{"formula": "amorphous Zn50In44Se6 oxide", "xc": "ML-r²SCAN", "remark": "a learned potential made the glass", "static dielectric constant": 14.4}
{"formula": "amorphous Ta0.88Ba0.12O2.32", "xc": "ML-r²SCAN", "remark": "a learned potential made the glass", "static dielectric constant": 18.5}